Approximate values: calculated results with some random noise added.

Within approximate DFT (r2SCAN), the E_seg (relative to bulk Si0.25Ge0.75) for substitutional S on Ge or Si sites at the Ge/Si0.25Ge0.75(001) interface (0.79 x 10^14 cm^-2) (remark: the alloy is an ordered stand-in) comes to about -0.08 eV.
Entry for the LaAlO3–BiAlO3 heterointerface, (001) orientation, at the in-plane lattice constant of LSAT (remark: this method failed a lab check: barrier for electrons): approximate dielectric-dependent hybrid + SOC ΔE_c (BiAlO3 relative to LaAlO3) = about -1.86 eV.
Within the approximate r2SCAN+rVV10 with HSE06 band edges approximation, the electron barrier height for MnPd(110) on top of BeS(110) (remark: this method failed a lab check: a barrier's change between two metals on one substrate) takes the value about 1.41 eV.
Turning to AlInAs2(001) [zincblende (100)] with a Pb2ZrTiO6(110) [perovskite (100)] overlayer, the approximate r2SCAN+rVV10 with HSE06 band edges ΔE_v (Pb2ZrTiO6 relative to AlInAs2) amounts to -1.19 eV.
With exchange and correlation described by approximate r2SCAN with HSE06 band edges, the hole barrier height for the LaSi/Si(100) interface, with B segregation (remark: this method failed its lab check) is about 0.5 eV.
